Surrogate-model predictions

estimated HSE06 predicts that O on C's site next to interstitial Ni in C (Fd-3m) has a binding energy for neutral defects (isolated defects minus complex) of 2.72 eV.

ML-predicted HSE06 gives Mg on Al's site next to Sn on Al's site in wurtzite AlN (P63mc) a binding energy for Fermi level in the middle of the gap (isolated defects minus complex) of 0.56 eV.

surrogate HSE06 predicts that a beryllium-on-zirconium substitution paired with a titanium-on-hafnium substitution in HfZrO4 (Pc, no. 7) (an ordered alloy) has a binding energy for (Be_Zr-Ti_Hf)× from Be_Zr× + Ti_Hf× (isolated defects minus complex) of 0.44 eV.

ML-estimated HSE06 gives a lithium-on-gallium substitution paired with a manganese interstitial defect in β-Ga2O3 a binding energy for Fermi level in the middle of the gap (isolated defects minus complex) of 2.86 eV.

ML-estimated HSE06 predicts that a selenium-on-phosphorus substitution paired with a fluorine interstitial defect in InP has a binding energy for (Se_P-F_i)× from Se_P• + F_i′ (isolated defects minus complex) of 0.43 eV.

ML-predicted HSE06 predicts that a lithium-on-boron substitution paired with a cobalt interstitial defect in cubic BAs has a binding energy for neutral defects (isolated defects minus complex) of 2.32 eV.

ML-predicted HSE06 predicts that an aluminum-on-germanium substitution paired with a carbon-on-germanium substitution in alpha-quartz GeO2 has a binding energy for Fermi level at the conduction band minimum (isolated defects minus complex) of 0.21 eV.

surrogate HSE06 predicts that a molybdenum-on-silicon substitution paired with a sulfur-on-carbon substitution in 3C-SiC (F-43m, no. 216) has a binding energy for (Mo_Si-S_C)• from Mo_Si× + S_C•• + e⁻ (isolated defects minus complex) of 0.89 eV.

ML-HSE06 predicts that a zirconium-on-silicon substitution paired with a chromium interstitial defect in beta-Si3N4 has a binding energy for (Zr_Si-Cr_i)•• from Zr_Si× + Cr_i•• (isolated defects minus complex) of 0.55 eV.

ML-estimated HSE06 gives an iron-on-gallium substitution paired with an yttrium-on-gallium substitution in GaSb a binding energy for neutral defects (isolated defects minus complex) of 0.09 eV.

surrogate HSE06 predicts that a potassium-on-tin substitution paired with a chlorine interstitial defect in rutile SnO2 (P4_2/mnm, no. 136) has a binding energy for (K_Sn-Cl_i)′ from K_Sn′′ + Cl_i• (isolated defects minus complex) of 2.13 eV.

ML-predicted HSE06 predicts that Hf on Al's site next to Re on Al's site in alpha-Al2O3 (R-3c) has a binding energy for neutral defects (isolated defects minus complex) of 1.74 eV.

surrogate HSE06 gives C on Be's site next to Ge on Be's site in wurtzite BeO (P63mc) a binding energy for (C_Be-Ge_Be)•••• from C_Be•• + Ge_Be•• (isolated defects minus complex) of -2.38 eV.

surrogate HSE06 gives an aluminum vacancy defect paired with a hydrogen interstitial defect in AlAs a binding energy for Fermi level at the valence band maximum (isolated defects minus complex) of 1.19 eV.

ML-predicted HSE06 gives an aluminum-on-lanthanum substitution paired with a lutetium-on-lanthanum substitution in A-La2O3 a binding energy for neutral defects (isolated defects minus complex) of 0.14 eV.

surrogate HSE06 gives an aluminum-on-germanium substitution paired with a beryllium-on-silicon substitution in zinc-blende SiGe (an ordered alloy) a binding energy for (Al_Ge-Be_Si)′ from Al_Ge′ + Be_Si′′ + 2 h⁺ (isolated defects minus complex) of -0.18 eV.

ML-estimated HSE06 gives interstitial Cl next to interstitial Li in monoclinic ZrO2 (P21/c) a binding energy for (Cl_i-Li_i)•• from Cl_i• + Li_i• (isolated defects minus complex) of 0.1 eV.

ML-estimated HSE06 gives a sodium-on-silicon substitution paired with an iron interstitial defect in α-quartz SiO2 a binding energy for (Na_Si-Fe_i)′′′ from Na_Si′′′ + Fe_i× (isolated defects minus complex) of 0.99 eV.

ML-estimated HSE06 predicts that a beryllium interstitial defect paired with a nitrogen interstitial defect in Si has a binding energy for (Be_i-N_i)′ from Be_i× + N_i′ (isolated defects minus complex) of 1.68 eV.

ML-HSE06 gives C on O's site next to Cl on O's site in wurtzite ZnO (P63mc) a binding energy for (C_O-Cl_O)••• from C_O•• + Cl_O• (isolated defects minus complex) of -0.62 eV.

ML-predicted HSE06 gives a copper-on-scandium substitution paired with a tantalum-on-scandium substitution in cubic Sc2O3 a binding energy for (Cu_Sc-Ta_Sc)• from Cu_Sc′ + Ta_Sc•• (isolated defects minus complex) of 0.85 eV.

ML-predicted HSE06 predicts that a manganese-on-gallium substitution paired with an yttrium-on-gallium substitution in GaN has a binding energy for (Mn_Ga-Y_Ga)× from Mn_Ga× + Y_Ga× (isolated defects minus complex) of 0.24 eV.

estimated HSE06 gives a chlorine interstitial defect paired with a chlorine interstitial defect in GaAs a binding energy for Fermi level in the middle of the gap (isolated defects minus complex) of 1.07 eV.

ML-HSE06 predicts that a silicon-on-selenium substitution paired with a hydrogen interstitial defect in ZnSe has a binding energy for neutral defects (isolated defects minus complex) of 2.57 eV.